Throughout this document, values are a machine-learned model's estimates of what the named functional would produce, not calculations or measurements. Some random noise has been added.

ML-predicted r²SCAN predicts the segregation energy (best interface site versus semiconductor bulk, negative values favour pile-up) for an interface between Au2Ga and Si(100) containing Zn on the Si sublattice (remark: an idealized interface) to be -1.41 eV.
The value we adopt for the ML-predicted r²SCAN film-substrate work of separation (including relaxation, with the impurity remaining on the surface where it is more stable) of a layer of Rh(111) on a substrate of lithium niobate-type LiTaO3(10-10) with 2.1 H atoms per square nanometre sandwiched between them (remark: not checked against measurements) is 0.79 J m⁻².
With exchange and correlation described by ML-predicted HSE06, the complex binding energy (positive if bound) for neutral pair from neutral constituents for a vacancy of O next to Co on Ti's site in rutile TiO2 (P42/mnm) is 2.8 eV.
The binding energy E$_{b}$ (positive = bound) for neutral defects that ML-predicted HSE06 assigns to the manganese-scandium pair (Mn$_{i}$–Sc$_{Si}$) in zinc-blende SiGe (long-range-ordered alloy) is 1.2 eV.
Going by ML-predicted HSE06, the E_bind (neutral pair from neutral constituents, energy cost of separating the pair) for an interstitial Pd atom adjacent to Ge-site Al (Pd_{i}–Al_{Ge}) in zincblende Si0.5Ge0.5 (ordered alloy) should be about 1.2 eV.
At the ML-predicted HSE06 level, the neutral-interstitial binding energy for the Ni interstitial added to the AlV cluster in Si-I is 3.1 eV.
Applied to the Cl–Sc complex (Cl(Se)–Sc(W)) in 2H-WSe2 (No. 194), ML-predicted HSE06 gives the binding energy (positive if they attract) (between neutral defects) as about 1.85 eV.
Entry for the Na–Bi complex (Na_i–Bi_Si) in diamond cubic Si: ML-predicted HSE06 complex binding energy (neutral defects, positive = bound) = about 0.45 eV.
The binding energy (neutral pair from neutral constituents, energy cost of separating the pair) obtained with ML-predicted HSE06 for the H-Na pair (H_O–Na_i) in hexagonal La2O3 (No. 164) is 2.9 eV.
Question: For a substitutional N atom sitting between the Pb film and the Si(100) surface (remark: an idealized interface), what is the best-site segregation energy in ML-predicted r²SCAN? Answer: -1.6 eV.
The predicted dopant segregation energy (positive if the dopant prefers the semiconductor interior to every interface site) for Cl at an interstitial site at the Gd/Si(100) interface (remark: an idealized interface), using ML-predicted r²SCAN, is about -6.6 eV.
According to ML-predicted r²SCAN, the work of separation (relaxed separated slabs minus the joined interface, per unit area, with the impurity on its preferred side) for CrB-type VB(111) coated with Re(0001), with an amount of H equivalent to 2/3 ML at the boundary (remark: not checked against measurements) equals about 3.3 J m⁻².
ML-predicted r²SCAN interfacial segregation energy for the Pt_i defect at the buried interface of NbPd3-covered Ge(100) (remark: an idealized interface): about -1.7 eV.
The predicted association energy (> 0 is attractive) for neutral pair from neutral constituents for Ni_{i}–S_{i} in diamond-cubic germanium (Fd-3m, no. 227), using ML-predicted HSE06, is 0.8 eV.
The ML-predicted HSE06 prediction for the binding energy (positive if they attract) (between neutral defects) of the Cd–In complex (CdSi–InSi) in zinc blende Si₀.₅Ge₀.₅ (an ordered alloy) is 0.12 eV.
